Estimated by a model fitted to DFT

We ran surrogate HSE06 on a complex of the Na_Hf substitutional defect and Zr on the Hf sublattice at nearest-neighbour separation in monoclinic HfO2 (P21/c) (remark: shallow levels aren't counted) and found that its transition level above valence band (0/-1) is 0.85 eV. We ran ML-HSE06 on one Mn atom in an interstitial position and substitutional Hf on the Y site on neighbouring sites in cubic Y2O3 (remark: shallow levels aren't counted) and found that its thermodynamic +1/0 level above the valence band is 4.68 eV. We ran surrogate HSE06 on the 1NN complex of the B-on-C substitution with the F-on-C substitution in 4H-SiC (P63mc) (remark: shallow levels aren't counted) and found that its +2/0 thermodynamic level (from VBM) is 1.41 eV. We ran estimated HSE06 on Y on Si's site next to interstitial F in alpha-quartz SiO2 (P3221) (remark: shallow levels aren't counted) and found that its transition level for 0/-1 relative to the VBM is 2.38 eV. When S on Te's site next to a vacancy of Te in sphalerite-type CdTe is calculated with ML-predicted HSE06 (remark: shallow levels aren't counted), the transition level above valence band (+2/0) is 1.09 eV. We ran ML-HSE06 hybrid DFT on P on Si's site next to interstitial vanadium (V, which isn't a vacancy) in Si2N2O (Cmc21) (remark: shallow levels aren't counted) and found that its (+2/+1) level relative to the valence band maximum is 2.81 eV. When an extra, interstitial N atom beside Cl in place of one O atom in rock-salt MgO is calculated with ML-predicted HSE06 (remark: shallow levels aren't counted), the +3/+2 thermodynamic level (from VBM) is 0.6 eV. We ran ML-estimated HSE06 on the first-neighbour pair formed by a single Zn atom replacing C and the Cl interstitial in diamond (remark: shallow levels aren't counted) and found that its transition level above valence band (+1/0) is 1.38 eV. We ran ML-HSE06 on a single Zr atom replacing Ga next to the Ge-on-Ga substitution in wurtzite GaN (remark: shallow levels aren't counted) and found that its ε(+2/+1) above the valence band maximum is 3.16 eV. We ran surrogate HSE06 on the nearest-neighbour pair of the N_P substitutional defect and the Ga-on-P substitution in zinc-blende InP (remark: shallow levels aren't counted) and found that its transition level above valence band (0/-1) is 0.89 eV. When the La_Al-V_N complex in wurtzite AlN is calculated with surrogate HSE06 (remark: shallow levels aren't counted), the ε(0/-1) above the valence band maximum is 4.46 eV. When the I_O-Na_i complex in β-Ga2O3 (C2/m) is calculated with ML-predicted HSE06 (remark: shallow levels aren't counted), the transition level above valence band (+4/+3) is 0.26 eV. When N on O's site next to interstitial F in zircon-type HfSiO4 is calculated with ML-estimated HSE06 (remark: shallow levels aren't counted), the position of the +5/+4 level above the VBM is 0.03 eV. We ran ML-HSE06 on Ga on La's site next to Mg on La's site in A-La2O3 (remark: shallow levels aren't counted) and found that its -1/-3 ionization level above the VBM is 4.45 eV. We ran surrogate HSE06 on niobium substituting for germanium paired with substitutional yttrium on the germanium sublattice in rutile GeO2 (remark: shallow levels aren't counted) and found that its ε(+1/0) above the valence band maximum is 0.35 eV. When the C interstitial adjacent to the O monovacancy in Cu2O (Pn-3m) is calculated with ML-HSE06 (remark: shallow levels aren't counted), the transition level for 0/-1 relative to the VBM is 1.48 eV. We ran surrogate hybrid DFT (HSE06) on a complex of O-site F and vanadium at an interstitial site in cassiterite (tin dioxide) (remark: shallow levels aren't counted) and found that its (+3/+2) charge transition level above the VBM is 2 eV. When the Ag_Zr-O_i complex in monoclinic ZrO2 is calculated with ML-predicted HSE06 (remark: shallow levels aren't counted), the ε(-3/-5) − E_V is 3.02 eV. We ran ML-estimated HSE06 on a single Sc atom replacing Mo immediately neighbouring the O_S substitutional defect in bulk 2H-MoS2 (remark: shallow levels aren't counted) and found that its E(-1/-2) − E_VBM is 0.72 eV. When the first-neighbour pair formed by F at a site normally held by Sb and As occupying one Sb site in zinc-blende GaSb is calculated with ML-HSE06 (remark: shallow levels aren't counted), the +2/0 ionization level above the VBM is 0.24 eV. We ran surrogate HSE06 on the Ta-on-W substitution and La on the W sublattice on neighbouring sites in 2H-WSe2 (remark: shallow levels aren't counted) and found that its transition level above valence band (+1/0) is 0.1 eV. We ran ML-predicted HSE06 on interstitial Co paired with interstitial F in crystalline InGaZnO4, with Ga and Zn ordered in rows (remark: shallow levels aren't counted) and found that its ε(+2/+1) referenced to the valence band edge is 0.7 eV. We ran ML-predicted HSE06 on substitutional Si on the Zn site directly beside an interstitial Co atom in zinc-blende ZnSe (remark: shallow levels aren't counted) and found that its ε(+1/0) − E_V is 2.31 eV. We ran ML-estimated HSE06 on the first-neighbour pair formed by one H atom in an interstitial position and B substituting for Si in ZrSiO4 (I41/amd) (remark: shallow levels aren't counted) and found that its +1/0 level, VBM-referenced is 0.54 eV.